compound	symmetry	theory	shear modulus G [GPa]
Tl3C2N5	P31m	ML-r²SCAN+rVV10	9.9